Output of a DFT surrogate for real and hypothetical materials

ML-r2SCAN meta-GGA run on Cr5Rh6Zn [No. 71], neutral vacant Zn site (Va(Zn)), zinc-rich environment finished: formation energy = 2.5 eV